Formula, Space group, Case, Theory, Remark, Result
In0.8125Ga0.1875P/In0.4375Al0.5625As on InP(001), -, -, ML-HSE06 + spin-orbit coupling, this method failed a lab check, ΔE_v (In0.8125Ga0.1875P relative to In0.4375Al0.5625As) -0.1 eV
Ga2 N4 Sr3, C2/c, "point defect Ga(N), in the growth that favours it most", ML-r2SCAN with HSE06 band edges, further charges may be stable, formation energy for E_F in the middle of the band gap 4.3 eV
Co1 La3, Pnma, -, ML-DFT-r2SCAN, -, α_V/3 at 300 K 11 10⁻⁶/K
Ge1 Mg2 P4 Sn1, I-4, point defect Cd(Ge), ML-r2SCAN with HSE06 band edges, further charges may be stable, acceptor ionization energy (0/−) 0.4 eV
Si-Sr-Al-B-O glass (cation ratio Si:Sr:Al:B = 48:27:16:9), -, -, ML-r2SCAN+rVV10, a learned potential made the glass, density ρ 3.0 g cm⁻³
caesium magnesium fluoride, P6_3/mmc, -, "ML-HSE06, on the structure from r2SCAN", -, HSE06 electronic dielectric constant 2.2
Nb2 O10 Sc1 Sr1 V1, I4/mmm, -, ML-DFT-r2SCAN, -, bulk modulus 158 GPa
(100)-oriented zinc-blende magnesium monosulfide surface, -, -, an ML model of the study of adsorption in HSE06+D4 (starting from r2SCAN's structures), -, E_ads(S) from HSE06+D4 0.6 eV
Ga6 Ge2 Ru4 Zn1, R-3m, -, ML-DFT-r2SCAN, -, E_form -0.2 eV per atom
Mg in Ag at 600 K, -, -, ML-DFT-r2SCAN, -, grain boundary segregation free energy -0.1 eV
(212)-oriented Co8 Ni1 Ta3 surface, P4/mmm, -, ML-DFT-r2SCAN, -, electron work function 4.6 eV
I23 Bi12SiO20(100) on Cmc21 BaZnF4(110), -, -, ML-r2SCAN+rVV10 with HSE06 band edges, -, ΔE_v (Bi12SiO20 relative to BaZnF4) 1.9 eV
Nb3S4(10-10) [P6_3/m]/BaMg2P2(10-11) [P-3m1] contact, -, -, ML-r2SCAN+rVV10 with HSE06 band edges, this method failed a lab check, electron Schottky barrier 0.5 eV
octalithium plumbate, R-3, point defect H(O), ML-DFT-HSE06, further charges may be stable, donor level (+/0) above E_v 3.1 eV
Cr(110) in contact with WB(110), -, -, ML-r2SCAN+rVV10, this method failed a lab check, W_sep 4.3 J m⁻²
film of BaZrO3(100) [Pm-3m] on CuS(0001) [P6_3/mmc], -, -, ML-r2SCAN+rVV10, this method failed a lab check, W_sep 1.2 J m⁻²